Surrogate-model predictions

tetragonal BaTiO₃(110)/orthorhombic Al₂TiO₅(010) by ML-r2SCAN+rVV10 => work of interfacial separation 1.37 J/m2
Al3Sc(111) on Si-ended W5Si3(110) (W5Si3 structure) by ML-r2SCAN+rVV10 (remark: this method has passed no lab check, and failed one on pairs that react) => work of separation (WoS) 2.39 J/m2
brownmillerite Ca₂Al₂O₅(010)/hexagonal AlN(101̄0) by ML-r2SCAN+rVV10 => work of interfacial separation 2.8 J/m2
Pm-3m LuMg(100) on Pm-3m RbCaF3(110) by ML-r2SCAN+rVV10 (remark: this method failed a lab check: work of separation) => work of interfacial separation 1.23 J/m2